CdGaAsS (R3m, #160), (11-20)-oriented surface by ML-r²SCAN → ionization energy 5.6 eV